crystal  space group  case  method  remark  result
BeCdTe2  R3m  cadmium–beryllium anti-site defect pair, charge: 0  ML-r2SCAN+rVV10  -  ΔE for site exchange of a nearby atom pair -0.2 eV
SmAg3Se3  R-3  -  ML-r2SCAN, quasi-harmonic to first order  -  direction-averaged linear expansion coefficient α_L(300 K) computed with the r2SCAN functional 17 ppm/K
CdHoCsSe3  I-4m2  -  ML-DFT-r2SCAN  4f levels left out  predicted bandgap energy 2.5 eV
Co2B(101) (I4/mcm)/MgO(100) (Fm-3m)  -  -  ML-r2SCAN+rVV10  this method failed a lab check  work of separation 1.2 J/m^2
TaAs7O20  C2/m  N_{O}  ML-DFT-HSE06  further charges may be stable  transition level ε(+/0) measured from the VBM 0.5 eV
amorphous Ti89Si11  -  -  ML-DFT-r2SCAN  a learned potential made the glass  density ρ 4.5 g/cc
Nb(100) (Im-3m)/CaSO4(010) (Cmcm) contact  -  -  ML-r2SCAN+rVV10 with HSE06 band edges  this method failed a lab check  n-type SBH 2.4 eV
SrZnAl2S5  I4/mcm  Zn on Al's site, in the growth that favours it most  ML-r2SCAN+rVV10 with HSE06 band edges  further charges may be stable  midgap formation energy 0.1 eV